ML-r²SCAN on a learned potential's paths predicts that lanthanum interstitial migration in La5 Pr1 Zn4 (P4/mmm, tetragonal) (path: the easiest) has an E$_m$ of 0.23 eV. ML-r²SCAN on a learned potential's paths predicts that lithium interstitial migration in Li2 O3 S1 (P2$_1$/c, monoclinic) (ion charge: 1, path: the easiest) has an E$_m$ of 0.30 eV. ML-HSE06 on a learned potential's paths gives strontium interstitial migration in Fe4 O7 Sr1 (C2/c, monoclinic) (ion charge: 2, path: the easiest) an E$_m$ of 0.72 eV. ML-r²SCAN on a learned potential's paths gives vacancy-mediated silver self-diffusion in Ag1 Ca2 Ga3 Ge4 (P$\bar{4}$m2, tetragonal) (path: the easiest) an E$_m$ of 0.61 eV. ML-r²SCAN on a learned potential's paths predicts that silicon interstitial migration in Cu1 P4 Si3 (Fmm2, orthorhombic) (path: the easiest) has an E$_m$ of 0.63 eV. ML-r²SCAN on a learned potential's paths predicts that vacancy-mediated silicon self-diffusion in Hf2 Si1 V3 (R$\bar{3}$m, rhombohedral) (path: the easiest) has an E$_m$ of 1.90 eV. ML-r²SCAN on a learned potential's paths gives vacancy-mediated beryllium self-diffusion in Be2 O8 Ti3 (P4$_3$32, cubic) (ion charge: 2, path: the easiest) an E$_m$ of 1.42 eV. ML-HSE06 on a learned potential's paths predicts that cesium interstitial migration in Cs1 F1 Se2 Th1 (P2$_1$/m, monoclinic) (ion charge: 1, path: the easiest) has an E$_m$ of 0.17 eV. ML-r²SCAN on a learned potential's paths gives vacancy-mediated carbon self-diffusion in C1 Gd2 (R$\bar{3}$m, rhombohedral) (path: the easiest) an E$_m$ of 1.94 eV. ML-r²SCAN on a learned potential's paths gives Ga migration by the interstitial mechanism in Mg4Ga5Zn (P4/mmm) (path: the easiest) an E$_m$ of 0.15 eV. ML-HSE06 on a learned potential's paths predicts that strontium interstitial migration in O1 S1 Sr2 (I$\bar{4}$2d, tetragonal) (ion charge: 2, path: the easiest) has an E$_m$ of 0.56 eV. ML-HSE06 on a learned potential's paths predicts that vacancy-mediated strontium self-diffusion in B8 Bi8 Cd1 O32 Sr7 (Pnma, orthorhombic) (ion charge: 2, path: the easiest) has an E$_m$ of 2.09 eV.